Approximate values: calculated results with some random noise added.

At the approximate DFT (r2SCAN) level, the migration barrier for 3D diffusion for Ge hopping between interstitial positions in bixbyite yttrium oxide (charge state +4) is about 2.0 eV.
Q: What is the approximate hybrid DFT (HSE06) (0/+1) donor level above the valence band for a Mg-on-Zr substitution (Mg_Zr) in monoclinic zirconia (remark: the host may rearrange around Mg_Zr(+1))? A: about 1.14 eV.
If approximate r2SCAN+rVV10 with HSE06 band edges is used for a vertical Bi₂Te₂S/MoSi₂N₄ heterostructure of monolayers, the resulting CBO (Bi₂Te₂S − MoSi₂N₄) is -1.01 eV.
With the approximate hybrid DFT (HSE06) functional, the binding energy (positive means attraction) for neutral defects for P on Si's site next to interstitial H in Si2N2O (Cmc21) works out to 3.7 eV.
